ML estimates

When non-crystalline (ZrO<sub>2</sub>)<sub>0.553</sub>(TiO<sub>2</sub>)<sub>0.223</sub>(HfO<sub>2</sub>)<sub>0.16</sub>(Y<sub>2</sub>O<sub>3</sub>)<sub>0.064</sub> is calculated with ML-r²SCAN+rVV10 (remark: a learned potential made the glass), the per-atom formation energy is -3.64 eV per atom. We ran ML-r²SCAN+rVV10 on non-crystalline (Ta<sub>2</sub>O<sub>5</sub>)<sub>0.83</sub>(Al<sub>2</sub>O<sub>3</sub>)<sub>0.057</sub>(GeO<sub>2</sub>)<sub>0.113</sub> (remark: a learned potential made the glass) and found that its per-atom formation energy is -2.97 eV per atom.